Rough figures, taken from calculations and perturbed at random

Formula	Space group	Case	Theory	Result
wurtzite AlN	P63mc	S on N's site next to S on N's site	approximate HSE	binding energy (positive if they attract) (between neutral defects) 0.41 eV
monoclinic HfO2	-	substitutional S impurity at the O site next to a substitutional Sr impurity at the Hf site	approximate HSE	binding energy (positive if they attract) (S_O(0) + Sr_Hf(-2) → S_O–Sr_Hf(-2)) 0.58 eV